# Machine-learning estimates for known or invented materials (not simulated directly)

Sc3Ag2Os4 (C2/m, monoclinic) by ML-r2SCAN, quasi-harmonic to first order → mean linear thermal expansion at 300 K by r2SCAN 8.3 10⁻⁶/K
Ta3W4C3 (P4/nmm, tetragonal) by ML-r2SCAN meta-GGA → mean linear thermal expansion at 300 K 4.8 ppm/K
Y3MnCo8 (R-3m, rhombohedral) by ML-r2SCAN, quasi-harmonic to first order → mean linear thermal expansion at 300 K by r2SCAN 12.4 10⁻⁶/K
Ir2FeRh (Fm-3m, cubic) by ML-r2SCAN, quasi-harmonic to first order → mean linear thermal expansion at 300 K by r2SCAN 8.1 10⁻⁶/K